ML-r²SCAN predicts that the interface between CuNi and a-HfO2 (remark: a learned potential made the glass; this method failed a lab check) has an effective work function of 4.2 eV.
ML-r²SCAN gives the interface between Ti3Hf and a-Al2O3 (remark: a learned potential made the glass; this method failed a lab check) an effective work function of 3.7 eV.